ML estimates for real and hypothetical materials (not first-principles results):

junction between In0.25Ga0.75As0.25Sb0.75 and InP, (001) orientation, at the in-plane lattice constant of ZnTe | ML-HSE06 + spin-orbit coupling (remark: this method failed a lab check) | ΔEc (second layer relative to the first layer): -0.10 eV